Estimated by a model fitted to DFT

A single K interstitial next to the In_Al substitutional defect in sapphire (Al2O3) was studied in ML-estimated HSE06, where its binding energy in the neutral charge state equals 0.99 eV. Br in place of one O atom next to F substituting for O in α-quartz SiO2 was studied in ML-predicted HSE06, where its binding energy for E_F pinned at the conduction band's bottom equals 0.13 eV. Within estimated HSE06, a nearest-neighbor pair of a fluorine atom at an interstitial site and a cobalt interstitial in hexagonal La2O3 (remark: shallow levels aren't counted) is found to have a +1/0 ionization level above the VBM of 2.6 eV. The 0 state of Fe(i) in WSe2 (bulk 2H) was studied in ML-estimated HSE06, where its hopping barrier for long-range diffusion equals 1.04 eV. Within estimated HSE06, an extra Li atom between lattice sites adjacent to an empty O lattice site in wurtzite ZnO is found to have a binding energy (positive if they attract) (between neutral defects) of 0.1 eV. One Cu atom in an interstitial position immediately neighbouring Ga occupying one P site in zinc-blende InP (F-43m) was studied in ML-predicted HSE06 (remark: shallow levels aren't counted), where its transition level above valence band (0/-1) equals 0.79 eV. Within ML-estimated HSE06, a complex of germanium replacing a carbon atom and sodium in place of one silicon atom in 3C-SiC (F-43m) is found to have an energy released by the reaction Ge_C(0) + Na_Si(0) → Ge_C–Na_Si(0) of 1.27 eV. A single Ni atom replacing Al directly beside a single Sn atom replacing Al in wurtzite AlN (P63mc) was studied in estimated HSE06 (remark: shallow levels aren't counted), where its transition level below conduction band (0/-1) equals 1.04 eV.